# A fitted model's guesses for known or invented materials (not calculations)

1. monoclinic PtRu(SO4)2 (C2/m, No. 12), (001) face: ML-DFT-r2SCAN estimated surface bandgap E_g 0.56 eV
2. tetragonal silver aluminum selenide (I-42d, No. 122), (110) face: ML-DFT-r2SCAN estimated surface bandgap E_g 1.76 eV
3. monoclinic Cd3Te2O (Cc, No. 9), (010) face: ML-r2SCAN+rVV10 estimated surface bandgap E_g 0.55 eV
4. orthorhombic Fe2SnF8 (Cmcm, No. 63), (010) face: ML-r2SCAN+rVV10 estimated surface bandgap E_g 1.96 eV
5. orthorhombic Ag4B2O5 (Pnna, No. 52), (101) face: ML-DFT-r2SCAN estimated surface bandgap E_g 0.94 eV
6. hexagonal BaGeC3O9 (P-6c2, No. 188), (0001) face: ML-DFT-r2SCAN estimated surface bandgap E_g 3.05 eV
7. monoclinic RbKTiO3 (C2/c, No. 15), (001) face: ML-DFT-r2SCAN estimated surface bandgap E_g 3.41 eV
8. Sc8Sn2Se3O11 (P-3m1), (10-10) surface: ML-DFT-r2SCAN estimated surface bandgap E_g 1.11 eV
9. tetragonal MgSnAs2 (I-42d, No. 122), (001) face: ML-DFT-r2SCAN estimated surface bandgap E_g 0.77 eV
10. orthorhombic VSb2O7 (Fdd2, No. 43), (100) face: ML-r2SCAN+U estimated surface bandgap E_g 0.74 eV
11. orthorhombic Mn3(AsO3)2 (Pnnm, No. 58), (011) face: ML-r2SCAN+U estimated surface bandgap E_g 2.25 eV
12. tetragonal SnGe2Si (I-42d, No. 122), (001) face: ML-DFT-r2SCAN estimated surface bandgap E_g 0.25 eV
13. LiMg4CrF12 (P21212), (001) surface: ML-DFT-r2SCAN estimated surface bandgap E_g 3.43 eV
14. rhombohedral La2MnNi3O10 (R-3, No. 148), (10-11) face: ML-r2SCAN+U estimated surface bandgap E_g 0.45 eV
15. tetragonal Tl2HgSiSe4 (I-42m, No. 121), (110) face: ML-r2SCAN+rVV10 estimated surface bandgap E_g 0.87 eV
16. monoclinic KErScBr7 (P21/m, No. 11), (100) face: ML-r2SCAN+rVV10 (remark: 4f levels left out) estimated surface bandgap E_g 3.37 eV
17. monoclinic PtSeO4 (C2/c, No. 15), (021) face: ML-DFT-r2SCAN estimated surface bandgap E_g 1.09 eV
18. tetragonal VMoS5 (P4/n, No. 85), (001) face: ML-r2SCAN+rVV10 estimated surface bandgap E_g 0.53 eV
19. orthorhombic Ca4C2O7 (Cmce, No. 64), (041) face: ML-r2SCAN+U estimated surface bandgap E_g 3.13 eV
20. monoclinic SrGeAs2 (C2/c, No. 15), (100) face: ML-DFT-r2SCAN estimated surface bandgap E_g 0.72 eV
21. monoclinic CaTiF5 (C2/c, No. 15), (010) face: ML-r2SCAN+U estimated surface bandgap E_g 1.39 eV
22. RbHSeO4 (P21/c), (100) surface: ML-DFT-r2SCAN estimated surface bandgap E_g 4.61 eV
23. orthorhombic Al2BaS4 (Cccm, No. 66), (011) face: ML-DFT-r2SCAN estimated surface bandgap E_g 3.69 eV
24. CuBr2 (C2/m), (100) surface: ML-r2SCAN+U+rVV10 estimated surface bandgap E_g 0.67 eV
25. orthorhombic Ge2BrF3 (Cmcm, No. 63), (100) face: ML-DFT-r2SCAN estimated surface bandgap E_g 3.64 eV
26. triclinic NbFe2Sr3O12 (P-1, No. 2), (001) face: ML-r2SCAN+U estimated surface bandgap E_g 0.81 eV
27. orthorhombic KAgZrSe3 (Cmcm, No. 63), (010) face: ML-r2SCAN+rVV10 estimated surface bandgap E_g 0.67 eV
28. orthorhombic AgOF3 (P212121, No. 19), (001) face: ML-r2SCAN+U estimated surface bandgap E_g 0.97 eV
29. KNaBaO2 (P-3m1), (0001) surface: ML-r2SCAN+rVV10 estimated surface bandgap E_g 1.50 eV
30. RbInTeSe (Ima2), (101) surface: ML-r2SCAN+rVV10 estimated surface bandgap E_g 1.78 eV
31. Ni3SnO5 (Pm), (012) surface: ML-r2SCAN+U estimated surface bandgap E_g 1.07 eV
32. triclinic Rb2Cu3(SeO3)4 (P-1, No. 2), (101) face: ML-DFT-r2SCAN estimated surface bandgap E_g 1.02 eV